# Properties predicted by machine learning for real and hypothetical materials (not calculations)

ML-HSE06 run on Ac₂O₅S₂Ti₂ [#139] finished: estimated band gap = 1.9 eV